SrGaAl₃ (No. 74) | ML-r2SCAN | shear modulus: 34 GPa